ML estimates for real and hypothetical materials.

[ML-HSE06+SOC] junction between In₀.₂₅Al₀.₁₈₇₅Ga₀.₅₆₂₅As and CdSSe (Se content 37.5%), strained to Ge (110) (remark: this method failed a lab check): CBO (second layer − the first layer) = -0.6 eV
[ML-r2SCAN] eta-carbide CMo₃Ni₃(100) slab: specific surface energy = 3.0 J m⁻²
[ML-r2SCAN] GaSeCl [P213], temperature: 300: Tr(κL)/3 of the isotopically pure material at 300 K (BTE, r2SCAN functional) = 0.5 W/m-K
[ML-r²SCAN on a learned potential's paths] Au₄Li₂Y [I4/mmm], Li vacancy (v_Li) diffusion, path: the easiest: diffusion barrier = 0.7 eV